Output of a DFT surrogate (not first-principles results):

When Si0.28125Ge0.71875/Si0.1875Ge0.8125 on Si0.5Ge0.5(001) is calculated with ML-HSE06 + SOC (remark: this method failed a lab check), the valence band step from Si₀.₁₈₇₅Ge₀.₈₁₂₅ to Si₀.₂₈₁₂₅Ge₀.₇₁₈₇₅ is -0.10 eV.

We ran ML-HSE06 + SOC on the InAs₀.₁₂₅P₀.₄₃₇₅Sb₀.₄₃₇₅/Al₀.₃₁₂₅Ga₀.₆₈₇₅As₀.₁₂₅Sb₀.₈₇₅ heterojunction grown on InAs(001) (remark: this method failed a lab check) and found that its valence band step from Al₀.₃₁₂₅Ga₀.₆₈₇₅As₀.₁₂₅Sb₀.₈₇₅ to InAs₀.₁₂₅P₀.₄₃₇₅Sb₀.₄₃₇₅ is -0.14 eV.

We ran ML-HSE06 + SOC on the InAs₁₋ₓSbₓ (x = 0.5)/In₀.₁₈₇₅Al₀.₈₁₂₅As₀.₁₈₇₅Sb₀.₈₁₂₅ heterojunction grown on InAs(001) (remark: this method failed a lab check) and found that its valence band step from In₀.₁₈₇₅Al₀.₈₁₂₅As₀.₁₈₇₅Sb₀.₈₁₂₅ to InAs₀.₅Sb₀.₅ is 0.29 eV.

We ran ML-HSE06 + SOC on the In₀.₈₇₅Al₀.₀₆₂₅Ga₀.₀₆₂₅P/GaAs₁₋ₓSbₓ (x = 0.5625) heterojunction grown on InP(001) (remark: this method failed a lab check) and found that its valence band step from GaAs₀.₄₃₇₅Sb₀.₅₆₂₅ to In₀.₈₇₅Al₀.₀₆₂₅Ga₀.₀₆₂₅P is -0.87 eV.

When the InₓGa₁₋ₓN (x = 0.25)/In₀.₁₂₅Al₀.₁₈₇₅Ga₀.₆₈₇₅N heterojunction grown on Al₀.₆₂₅Ga₀.₃₇₅N(0001) is calculated with ML-HSE06 + SOC (remark: this method failed a lab check), the valence band step from In₀.₁₂₅Al₀.₁₈₇₅Ga₀.₆₈₇₅N to In₀.₂₅Ga₀.₇₅N is 0.28 eV.

We ran ML-HSE06 + SOC on the InₓGa₁₋ₓP (x = 0.5)/GaAs₁₋ₓPₓ (x = 0.4375) heterojunction grown on GaAs(001) (remark: this method failed a lab check) and found that its valence band step from GaAs₀.₅₆₂₅P₀.₄₃₇₅ to In₀.₅Ga₀.₅P is -0.33 eV.

We ran ML-HSE06 + SOC on the GaP₁₋ₓSbₓ (x = 0.4375)/InₓAl₁₋ₓAs (x = 0.5625) heterojunction grown on InP(001) (remark: this method failed a lab check) and found that its valence band step from In₀.₅₆₂₅Al₀.₄₃₇₅As to GaP₀.₅₆₂₅Sb₀.₄₃₇₅ is 0.52 eV.

When the AlP₁₋ₓSbₓ (x = 0.625)/AlₓGa₁₋ₓSb (x = 0.1875) heterojunction grown on GaSb(110) is calculated with ML-HSE06 + SOC (remark: this method failed a lab check), the valence band step from Al₀.₁₈₇₅Ga₀.₈₁₂₅Sb to AlP₀.₃₇₅Sb₀.₆₂₅ is -0.51 eV.

When the InₓAl₁₋ₓAs (x = 0.8125)/InAs₁₋ₓPₓ (x = 0.75) heterojunction grown on In₀.₄₃₇₅Al₀.₅₆₂₅As(001) is calculated with ML-HSE06 + SOC (remark: this method failed a lab check), the valence band step from InAs₀.₂₅P₀.₇₅ to In₀.₈₁₂₅Al₀.₁₈₇₅As is 0.27 eV.

When the InP/AlSb heterojunction grown on In₀.₈₇₅Al₀.₁₂₅As(001) is calculated with ML-HSE06 + SOC (remark: this method failed a lab check), the valence band step from AlSb to InP is -0.62 eV.

We ran ML-HSE06 + SOC on the In₀.₃₁₂₅Ga₀.₆₈₇₅As₀.₅₆₂₅P₀.₄₃₇₅/GaAs₁₋ₓPₓ (x = 0.4375) heterojunction grown on Ge(110) (remark: this method failed a lab check) and found that its valence band step from GaAs₀.₅₆₂₅P₀.₄₃₇₅ to In₀.₃₁₂₅Ga₀.₆₈₇₅As₀.₅₆₂₅P₀.₄₃₇₅ is 0.03 eV.

We ran ML-HSE06 + SOC on CdO/In0.1875Al0.8125N on GaN(0001) (remark: this method failed a lab check) and found that its valence band step from In₀.₁₈₇₅Al₀.₈₁₂₅N to CdO is 0.69 eV.

When the InₓGa₁₋ₓAs (x = 0.4375)/AlAs₁₋ₓPₓ (x = 0.4375) heterojunction grown on InP(001) is calculated with ML-HSE06 + SOC (remark: this method failed a lab check), the valence band step from AlAs₀.₅₆₂₅P₀.₄₃₇₅ to In₀.₄₃₇₅Ga₀.₅₆₂₅As is 0.49 eV.

When the Si₁₋ₓGeₓ (x = 0.28125)/Si₁₋ₓGeₓ (x = 0.53125) heterojunction grown on Ge₀.₉₆₈₇₅Sn₀.₀₃₁₂₅(001) is calculated with ML-HSE06 + SOC (remark: this method failed a lab check), the valence band step from Si₀.₄₆₈₇₅Ge₀.₅₃₁₂₅ to Si₀.₇₁₈₇₅Ge₀.₂₈₁₂₅ is -0.12 eV.

When the In₀.₅₆₂₅Ga₀.₄₃₇₅As₀.₉₃₇₅P₀.₀₆₂₅/In₀.₁₈₇₅Al₀.₁₈₇₅Ga₀.₆₂₅As heterojunction grown on Al₀.₈₇₅Ga₀.₁₂₅Sb(001) is calculated with ML-HSE06 + SOC (remark: this method failed a lab check), the valence band step from In₀.₁₈₇₅Al₀.₁₈₇₅Ga₀.₆₂₅As to In₀.₅₆₂₅Ga₀.₄₃₇₅As₀.₉₃₇₅P₀.₀₆₂₅ is -0.05 eV.

When the InₓAl₁₋ₓAs (x = 0.6875)/In₀.₁₂₅Ga₀.₈₇₅As₀.₁₂₅Sb₀.₈₇₅ heterojunction grown on InP(110) is calculated with ML-HSE06 + SOC (remark: this method failed a lab check), the valence band step from In₀.₁₂₅Ga₀.₈₇₅As₀.₁₂₅Sb₀.₈₇₅ to In₀.₆₈₇₅Al₀.₃₁₂₅As is -0.94 eV.

We ran ML-HSE06 + SOC on the In₀.₀₆₂₅Al₀.₉₃₇₅As₀.₃₁₂₅Sb₀.₆₈₇₅/InAs heterojunction grown on GaSb(001) (remark: this method failed a lab check) and found that its valence band step from InAs to In₀.₀₆₂₅Al₀.₉₃₇₅As₀.₃₁₂₅Sb₀.₆₈₇₅ is 0.12 eV.

We ran ML-HSE06 + SOC on In0.9375Ga0.0625As/GaAs0.25Sb0.75 on GaSb(110) (remark: this method failed a lab check) and found that its valence band step from GaAs₀.₂₅Sb₀.₇₅ to In₀.₉₃₇₅Ga₀.₀₆₂₅As is -0.52 eV.

We ran ML-HSE06 + SOC on In0.75Ga0.25P/Si0.75Ge0.25 on Si0.25Ge0.75(001) (remark: this method failed a lab check) and found that its valence band step from Si₀.₇₅Ge₀.₂₅ to In₀.₇₅Ga₀.₂₅P is -0.28 eV.

When the Si₀.₆₈₇₅Ge₀.₂₈₁₂₅Sn₀.₀₃₁₂₅/Si₁₋ₓGeₓ (x = 0.34375) heterojunction grown on Si(110) is calculated with ML-HSE06 + SOC (remark: this method failed a lab check), the valence band step from Si₀.₆₅₆₂₅Ge₀.₃₄₃₇₅ to Si₀.₆₈₇₅Ge₀.₂₈₁₂₅Sn₀.₀₃₁₂₅ is 0.05 eV.

We ran ML-HSE06 + SOC on the InₓGa₁₋ₓSb (x = 0.375)/InₓGa₁₋ₓSb (x = 0.1875) heterojunction grown on In₀.₁₂₅Al₀.₈₇₅Sb(001) (remark: this method failed a lab check) and found that its valence band step from In₀.₁₈₇₅Ga₀.₈₁₂₅Sb to In₀.₃₇₅Ga₀.₆₂₅Sb is 0.03 eV.

When the InₓGa₁₋ₓAs (x = 0.4375)/Cd₀.₈₇₅Mg₀.₁₂₅S₀.₈₁₂₅Te₀.₁₈₇₅ heterojunction grown on InAs₀.₂₅P₀.₇₅(001) is calculated with ML-HSE06 + SOC (remark: this method failed a lab check), the valence band step from Cd₀.₈₇₅Mg₀.₁₂₅S₀.₈₁₂₅Te₀.₁₈₇₅ to In₀.₄₃₇₅Ga₀.₅₆₂₅As is 0.92 eV.

We ran ML-HSE06 + SOC on the AlₓGa₁₋ₓAs (x = 0.625)/InₓGa₁₋ₓP (x = 0.625) heterojunction grown on GaAs(110) (remark: this method failed a lab check) and found that its valence band step from In₀.₆₂₅Ga₀.₃₇₅P to Al₀.₆₂₅Ga₀.₃₇₅As is 0.05 eV.

We ran ML-HSE06 + SOC on the AlₓGa₁₋ₓN (x = 0.25)/In₀.₁₈₇₅Al₀.₅Ga₀.₃₁₂₅N heterojunction grown on Mg₀.₀₆₂₅Zn₀.₉₃₇₅O(0001) (remark: this method failed a lab check) and found that its valence band step from In₀.₁₈₇₅Al₀.₅Ga₀.₃₁₂₅N to Al₀.₂₅Ga₀.₇₅N is 0.03 eV.